GaSb(111)A with a PrMg2(100) overlayer, coincidence cell 3; ML-r2SCAN+rVV10 (remark: this method failed a lab check); work of separation: 1.99 J/m²